{"formula": "HgxMg1−xS (x = 0.3125)–GaAs1−xPx (x = 0.125) heterointerface (substrate: In0.47Al0.53As(001))", "xc": "ML-HSE06 + SOC", "remark": "this method failed a lab check", "electron barrier from the first layer into the second [eV]": 0.07}
{"formula": "Al0.25Ga0.75As0.8125Sb0.1875–InxGa1−xP (x = 0.3125) heterointerface (substrate: GaAs(001))", "xc": "ML-HSE06 + SOC", "remark": "this method failed a lab check", "electron barrier from the first layer into the second [eV]": 0.04}